Estimates from a network trained on simulations (not first-principles results):

ML-DFT-r2SCAN run on monoclinic NiTcSi2 (space group C2) finished: cohesive energy with spin-orbit coupling = 5.44 eV/atom
ML-DFT-r2SCAN run on Dy3Co2Zn9 (space group Immm) finished: least unscreened plasma energy over polarisations = 2.45 eV
ML-r²SCAN shifted to the HSE06 gap run on tetragonal W2PdSnCrCa2O14 (space group P42nm) finished: direct absorption at 589 nm = 1.8 per μm
ML-DFT-r2SCAN run on RbEuH3 (space group Pm-3m) finished: spin polarisation at Fermi level = 100 %
ML-r²SCAN+U shifted to the HSE06 gap run on tetragonal MnCoAgO4 (space group P4122) finished: refractive index at long wavelengths = 2.73
ML-DFT-r2SCAN run on orthorhombic Ag6MnMg5 (space group Immm) finished: plasmonic quality −ε1/ε2 at 633 nm = 1.06
ML-DFT-r2SCAN run on Be2TeSe (space group I-42d) finished: largest shear thickness coupling k2 = 1.5 %
ML-DFT-r2SCAN run on Ba2Pd8Si (space group Amm2) finished: sunlight absorbed by an opaque piece = 44.2 %
ML-DFT-r2SCAN run on trigonal MgBa3Ge2O8 (space group P-3m1) finished: electron density of states mass = 0.40 m_e
ML-DFT-r2SCAN run on ScSn6Al5 (space group Immm) finished: absorption of a small sphere in water (400 to 700 nm) = 7.12 μm²/μm³
ML-DFT-r2SCAN run on hexagonal CaZn3Zr2 (space group P63/mmc) finished: interband ε2 (1 eV) = 38.0
ML-DFT-r2SCAN run on monoclinic ZnCo4Ge (space group C2/m) finished: density = 8.95 g/cm³
ML-r²SCAN+rVV10 shifted to the HSE06 gap run on orthorhombic LuNaSb4 (space group Pnma) finished: refractive index at 589 nm = 4.76
ML-DFT-r2SCAN run on tetragonal CuMn4Hf5 (space group P4/mmm) finished: log moment slope with log volume = 1.29
ML-DFT-r2SCAN run on ZnLuO4 (space group C2/m) finished: electron density of states mass = 5.1 m_e
ML-r²SCAN shifted to the HSE06 gap run on tetragonal TiHfGe2O8 (space group I-4m2) finished: refractive index at 589 nm (across c) = 2.08